Crystal  Space group  Functional  Predicted electronic band gap E$_g$ with SOC included [eV]
Ca$_5$GeBr$_{12}$  C2/m  ML-HSE06  4.45
Ti8CrGa2  Immm  ML-r2SCAN  0.00